Estimates, from a fitted model

For each compound: ML-estimated Debye temperature θ_D [kelvin]; ML-estimated modulus of rigidity [GPa]; ML-estimated Young's modulus [gigapascals]; ML-estimated bulk modulus K [GPa]; ML-estimated thermal conductivity [W/(m K)]
ZnNi3O, 335 58 158 169 18
LuSiNi, 323 70 180 129 16
SrPAg3, 218 31 82 67 13
SrAgAs2, 239 30 75 56 1.6
BaCdO5Y2 (Immm, #71), 381 59 148 115 1.9
KNa2(NH2)3, 357 13 31.1 17.6 2.5
LaMn1.96Ni0.04Si2, 426 69 167 95 7.7
Hf0.8064Sc0.0336Ta0.22Be0.94, 335 75 188 131 21
C3Bi14 (Fddd, #70), 112 13 34.7 35.4 6.7
Cr1.56Fe0.44As, 356 58 152 116 3.9
VCu, 397 60 158 154 35
LaRu2C2, 360 75 194 161 18
Cr0.8Fe1.2As, 347 58 152 131 4.0
Na6Ti8P5O35 (R32, #155), 554 52 137 91 2.5
BaGe12Os4, 316 62 158 132 3.6
Sr4Tl2HgCu2O10 (I4/mmm), 291 36 97 106 1.7
PrW3, 255 68 183 176 17
Y17H17S2, 405 43 107 73 11
Ca2SO, 460 48 119 79 10
Li1.52Mg4.48, 414 18 43.7 30.4 120
Er3Si2Ag7S12, 220 21 55 64 0.44
CaSbOs2, 253 62 158 140 14
Ti2Al9Cu3, 535 73 181 108 36
Sr2CuTe0.07W0.93O6, 362 57 150 140 2.5
Ag7BPH6F2, 204 13 37.2 49.0 1.2
La0.4Eu0.6Cu0.97Sb2 (P4/nmm, #129), 211 27 69 59 10
Sr0.92Yb0.08, 135 5.7 13.9 12.6 7.7
Cr1.62Mo0.38As, 363 63 162 130 5.7
Ba2Mn0.9Te0.1S3, 244 25 62 46.9 1.2
Sr3Cu24Ag2As12P4, 240 31 83 86 11
Sm5(SiSb)2, 253 39 97 66 2.3
CuSbSeO, 267 32 79 79 1.2